{"compound": "Ca4Ta7SbO24", "space_group": "P4/m", "method": "ML-HSE06", "estimated E_g [eV]": 4.3}
{"compound": "KTe2O6", "space_group": "C2/m", "method": "ML-HSE06", "estimated E_g [eV]": 2.4}
{"compound": "Mg2PdH2", "space_group": "I4/mmm, no. 139", "method": "ML-HSE06", "estimated E_g [eV]": 0.0}
{"compound": "Ag3TaF8", "space_group": "P63mc", "method": "ML-HSE06", "estimated E_g [eV]": 3.8}
{"compound": "AlGeBi", "space_group": "I41md", "method": "ML-HSE06", "estimated E_g [eV]": 0.0}
{"compound": "Ni2InZn", "space_group": "I4/mmm, no. 139", "method": "ML-HSE06", "estimated E_g [eV]": 0.0}
{"compound": "K2Li2HfSe4", "space_group": "C2/m, no. 12", "method": "ML-HSE06", "estimated E_g [eV]": 1.7}
{"compound": "NbW5ReS22", "space_group": "P1, no. 1", "method": "ML-HSE06+D3", "estimated E_g [eV]": 1.8}
{"compound": "GaRhCl6", "space_group": "C2, no. 5", "method": "ML-HSE06", "estimated E_g [eV]": 3.5}
{"compound": "Sn6SiF16", "space_group": "P-31m, no. 162", "method": "ML-HSE06", "estimated E_g [eV]": 5.1}
{"compound": "CeCa2Ge4O12", "space_group": "P4/nbm", "method": "ML-HSE06", "estimated E_g [eV]": 3.9}
{"compound": "Ni4PdGaP", "space_group": "Pbam, no. 55", "method": "ML-HSE06", "estimated E_g [eV]": 0.0}
{"compound": "Cs2RbKBr4", "space_group": "P2/m, no. 10", "method": "ML-HSE06", "estimated E_g [eV]": 5.5}
{"compound": "TiVCo2Sb2", "space_group": "I-42d, no. 122", "method": "ML-HSE06", "estimated E_g [eV]": 0.0}
{"compound": "ZrScMn2Se10", "space_group": "Cm, no. 8", "method": "ML-HSE06", "estimated E_g [eV]": 0.0}
{"compound": "Fr2(HF2)F2", "space_group": "P4/mmm, no. 123", "method": "ML-HSE06", "estimated E_g [eV]": 3.9}
{"compound": "B16H23N3O6", "space_group": "P1, no. 1", "method": "ML-HSE06", "estimated E_g [eV]": 5.6}
{"compound": "CsHgRhCl6", "space_group": "P312, no. 149", "method": "ML-HSE06", "estimated E_g [eV]": 3.5}
{"compound": "K2BaThSe4", "space_group": "P2/m, no. 10", "method": "ML-HSE06", "estimated E_g [eV]": 2.8}
{"compound": "CsNa2VO4", "space_group": "I-42m, no. 121", "method": "ML-HSE06", "estimated E_g [eV]": 5.4}
{"compound": "CaZrBi2PdO8", "space_group": "C2/m, no. 12", "method": "ML-HSE06", "estimated E_g [eV]": 2.4}
{"compound": "Ba3SbP", "space_group": "P21/c", "method": "ML-HSE06", "estimated E_g [eV]": 1.2}
{"compound": "Li2Mg3CdIn2Te8", "space_group": "P1, no. 1", "method": "ML-HSE06", "estimated E_g [eV]": 2.5}
{"compound": "TlIn2Br2Cl", "space_group": "I4/mmm", "method": "ML-HSE06", "estimated E_g [eV]": 1.7}